Values estimated by a neural network for known or invented materials.

Crystal & Space group & Case & Theory & Remark & Result \\
\hline
Ba$_3$Al$_2$O$_6$ (barium aluminum oxide) & I4/mmm & Al on the Ba site & ML-DD-RSH-CAM & further charges may be stable & transition level above valence band (+1/0) 4.2 eV \\
NiAl(110) on Bi2O3(−101) (bismite structure) & - & - & ML-r2SCAN+rVV10 & this method failed a lab check & work of separation 1.0 J/m² \\
CsSnBrCl$_2$ & I4/mcm & - & ML-r2SCAN+rVV10 & - & mean electron effective mass 0.24 m_e \\
largely disordered ZnZr–amorphous alumina interface & - & - & ML-DFT-r2SCAN & a learned potential made the glass; this method failed a lab check & effective work function 3.7 eV \\
Hf2Ru & P-3m1 & neutral Hf vacancy, Hf-rich & ML-DFT-PBEsol & - & formation energy 2.5 eV \\
ZnS & P3m1 & (11-20) surface & ML-DFT-r2SCAN & - & surface energy 0.5 J/m2 \\
Er$_3$TaC$_2$ (erbium tantalum carbide) & Imma & - & ML-DFT-r2SCAN & - & plasma frequency 2.5 eV \\
Rb$_2$NbSe$_2$S & C2/m & - & ML-r2SCAN+rVV10 & - & predicted band gap 1.1 eV \\
K2GeI4 & Pbam & - & ML-r2SCAN+rVV10 & - & hole mass 1.5 m_e \\
NaSr$_4$SbSe$_3$ & R3m & - & ML-r2SCAN+rVV10 & - & shear modulus 24 GPa \\
Ga$_{0.125}$In$_{0.875}$As/Ga$_{0.5}$Al$_{0.5}$As, coherently strained to (001)-oriented InAs & - & - & ML-HSE06 + spin-orbit coupling & this method failed a lab check & electron barrier from the first layer into the second 0.7 eV \\
La3Al3Cr2O12 & C2/m & at 300 K & ML-r2SCAN+U & - & isotopically pure lattice thermal conductivity 7 W/(m K) \\
InNi–amorphous silica interface & - & - & ML-DFT-r2SCAN & a learned potential made the glass; this method failed a lab check & effective work function 4.1 eV \\
BaCr2H2 & P-3m1 & - & ML-r2SCAN, from the Fermi surface & - & mean plasma frequency 1.8 eV \\
lanthanum(001) on rutile-type tin dioxide (101) & - & - & ML-r2SCAN+rVV10 & this method failed a lab check & work of separation 4.2 J/m² \\
Y$_2$Si$_7$Al & P$\bar{4}$m2 & - & ML-DFT-PBEsol & - & formation energy -0.3 eV/atom \\